Surrogate-model predictions

a film of magnesium bismuthate (101) on strontium zinc oxide (001) was studied in estimated r2SCAN+rVV10, where its work of separation equals 1.8 J/m².